Surrogate-model predictions for known or invented materials (not simulated directly).

YHf2 (Pmmn) by ML-r2SCAN meta-GGA -> Poisson ratio 0.255